Learned estimates of DFT results for known or invented materials (not first-principles results).

[an ML model of the study of a defect (r2SCAN+rVV10, against HSE06's band edges)] ordered InSe0.25S0.75 in Pmn21, #31, substitutional tin impurity at the indium site (Sn(In)) (remark: further charges may be stable): E_form (mid-gap Fermi level, growth conditions favoring the defect) = 0.50 eV
[ML-HSE06] La32AsN31 in Pm-3m, #221, nitrogen vacancy (V(N)) (remark: further charges may be stable): (0/+) donor level above the valence band = 0.95 eV
[ML-r2SCAN, quasi-harmonic to first order] Ta2Mg2C3 in C2/m, #12: r²SCAN orientation-averaged coefficient of linear thermal expansion at 300 K = 6.8 ppm/°C
[ML-r2SCAN with HSE06 band edges] chalcopyrite MgGeAs2, substitutional oxygen impurity at the arsenic site (O(As)) (remark: further charges may be stable): (−/0) acceptor level above the valence band = 0.72 eV
[ML-r2SCAN] (041)-oriented Li2Pd5Si surface in Pbam, #55: r2SCAN-calculated sulfur adsorption energy ΔE_S = -1.89 eV
[ML-r2SCAN] Li10ZnFe4Sn5O20 in C2/m, #12: conduction-band effective mass = 0.43 mₑ
[an ML model of a dielectric-dependent hybrid + spin-orbit coupling] KTaxNb1−xO3 (x = 0.5)/strontium stannate heterojunction on KNbO3(001) (remark: this method failed a lab check): conduction band step from KTa0.5Nb0.5O3 to SrSnO3 = 0.66 eV
[ML-r2SCAN] ScHf3N5 in Cm, #8: bulk modulus K = 201 GPa